Estimates from a network trained on simulations for known or invented materials

ML-r2SCAN run on Hg2 Ni2 Pt3 [Cmmm] finished: bulk modulus B_0 = 154 GPa
ML-r2SCAN with HSE06 band edges run on gallium molybdate [Pbcn], H interstitial (remark: further charges may be stable) finished: (+/0) CTL above the VBM = 3.88 eV
ML-HSE06 + SOC run on junction between InGaN (In fraction 0.0625) and gallium nitride grown on In0.1875Ga0.8125N(0001) (remark: this method failed a lab check) finished: valence-band offset (In0.0625Ga0.9375N minus GaN) = 0.00 eV
ML-r2SCAN run on Nb1 Ti3 Zn2 [Cmmm], (100) face finished: electron work function = 4.27 eV
ML-r2SCAN+rVV10 run on Ac2 S3 Sc6 Se1 Zn8 [Amm2] finished: bulk modulus B_0 = 79 GPa
ML-r2SCAN run on Ca2 Ni1 P2 [P6_3/mmc] finished: shear modulus = 38.4 GPa
ML-r2SCAN run on HZO [P2/c] finished: ε(0) = 23.1
ML-r2SCAN run on O9 Si3 Tm2 [Cmc2_1], (130) face (remark: 4f levels left out) finished: VBM depth below vacuum = 6.51 eV